Output of a DFT surrogate for real and hypothetical materials (not calculations).

* trigonal Mg4 O9 Ta2 in P-3c1, Se at an interstitial site (Se_i): an ML model of the study of a defect (r²SCAN, against HSE06's band edges, with one trapped carrier's self-interaction removed) (remark: further charges may be stable) defect's formation energy in mid-gap, under the growth that favours it 5.46 eV